Machine-learning estimates, not calculations

According to ML-predicted HSE06 hybrid DFT, Na on Hf's site next to Y on Hf's site in monoclinic HfO2 (space group P21/c) has a binding energy of the complex for n-type limit, E_F = E_c (energy released on pairing) of -0.56 eV. At the ML-estimated r2SCAN meta-GGA level, vacancy-mediated Ru diffusion on the Si sublattice in 4H-silicon carbide (charge state -2) shows a migration barrier of 3.66 eV. According to ML-HSE06 hybrid DFT, the Te–Te complex (Te(N)–Te(N)) in gallium(III) nitride has a binding energy of the complex for Te(N)[+2] + Te(N)[+2] ⇌ (Te(N)–Te(N))[+4] (energy released on pairing) of -0.62 eV. According to ML-predicted HSE06 hybrid DFT, the Sn–vacancy complex (Sn(Al)–V(Al)) in alpha-aluminium oxide has a binding energy of the complex for Sn(Al)[+1] + V(Al)[+1] ⇌ (Sn(Al)–V(Al))[+2] (energy released on pairing) of 0.25 eV.